Surrogate-model predictions

1. wurtzite zinc oxide [P63mc], Al–P complex (Al_Zn–P_Zn): estimated DFT-HSE06 (remark: shallow levels aren't counted) (4+/2+) thermodynamic transition level above the valence band edge 1.34 eV
2. hexagonal lanthanum oxide [P-3m1], Mg–Zr complex (Mg_La–Zr_La): surrogate DFT-HSE06 (remark: shallow levels aren't counted) (2+/0) thermodynamic transition level above the valence band edge 0.74 eV
3. HfZrO4 [Pc], B on Hf's site next to C on O's site, an ordered alloy: ML-estimated DFT-HSE06 (remark: shallow levels aren't counted) (3+/+) thermodynamic transition level above the valence band edge 3.34 eV
4. diamond-cubic germanium [Fd-3m], N–O complex (N_i–O_i): estimated DFT-HSE06 (remark: shallow levels aren't counted) (+/0) thermodynamic transition level above the valence band edge 0.61 eV